Estimates from a network trained on simulations (not calculations).

With ML-DFT (r2SCAN), we obtain for Al2BiSb in I-42d (at 300 K) a lattice contribution to thermal conductivity in the isotopically pure limit of 20.6 W/m-K.
Calculations on tetragonal MgTe2 in I4/mcm with ML-DFT (r2SCAN) yield an isotope-pure κph at room temperature, averaged over directions (BTE, r2SCAN) of 3.23 W/m-K.
With ML-r2SCAN+rVV10, we obtain for tetragonal La5Y5Ag2Se16 in I-4 (temperature: 300) an isotope-pure κph at room temperature, averaged over directions (BTE, r2SCAN) of 0.73 W/m-K.
Calculations on cubic MgTiRhAl in F-43m (300 K) with ML-DFT (r2SCAN) yield a lattice contribution to thermal conductivity in the isotopically pure limit of 12.5 W/m-K.
Calculations on triclinic SrLiFe(PO4)2 in P-1 (300 K) with ML-r2SCAN+U yield a lattice contribution to thermal conductivity in the isotopically pure limit of 2.59 W/m-K.
With ML-r2SCAN+rVV10, we obtain for In6As2Se5S in Cm (at 300 K) a lattice contribution to thermal conductivity in the isotopically pure limit of 2.82 W/m-K.
With ML-DFT (r2SCAN), we obtain for cubic In2O(TeO3) in P2_13 (temperature: 300) an isotope-pure κph at room temperature, averaged over directions (BTE, r2SCAN) of 2.17 W/m-K.
With ML-DFT (r2SCAN), we obtain for monoclinic CaLa6O4N4 in C2/c (temperature: 300) an isotope-pure κph at room temperature, averaged over directions (BTE, r2SCAN) of 3.18 W/m-K.
Calculations on monoclinic Na3Mg3SbP2 in C2 (300 K) with ML-DFT (r2SCAN) yield a lattice contribution to thermal conductivity in the isotopically pure limit of 1.77 W/m-K.
With ML-DFT (r2SCAN), we obtain for BiP3O6 in P213 (temperature: 300) an isotope-pure κph at room temperature, averaged over directions (BTE, r2SCAN) of 0.55 W/m-K.
With ML-DFT (r2SCAN), we obtain for orthorhombic BaY2O4 in Pnma (300 K) a lattice contribution to thermal conductivity in the isotopically pure limit of 5.6 W/m-K.
With ML-r2SCAN+rVV10, we obtain for KZnAsSe3 in P21/m (at 300 K) a lattice contribution to thermal conductivity in the isotopically pure limit of 0.93 W/m-K.
Calculations on trigonal Ca2SBr2 in P-3m1 (300 K) with ML-r2SCAN+rVV10 yield a lattice contribution to thermal conductivity in the isotopically pure limit of 4.0 W/m-K.
With ML-r2SCAN+rVV10, we obtain for triclinic CdCON2H4Cl2 in P-1 an isotope-pure κph at room temperature, averaged over directions (BTE, r2SCAN) of 1.47 W/m-K.
Calculations on monoclinic YBi2TlO6 in C2/c (300 K) with ML-DFT (r2SCAN) yield a lattice contribution to thermal conductivity in the isotopically pure limit of 1.81 W/m-K.
Calculations on orthorhombic AgMg2ScS4 in Cmmm with ML-DFT (r2SCAN) yield an isotope-pure κph at room temperature, averaged over directions (BTE, r2SCAN) of 2.21 W/m-K.